# Properties predicted by machine learning

| Formula | Symmetry | Functional | Result |
|---|---|---|---|
| monoclinic RhTi2P | P21/m, No. 11 | ML-r²SCAN | volume-normalized absorption cross section of a small nanosphere in water (400–700 nm) 13 μm²/μm³ |
| orthorhombic Pd3RhAs2 | Ibam, No. 72 | ML-r²SCAN | elastic stiffness constant C66 35 GPa |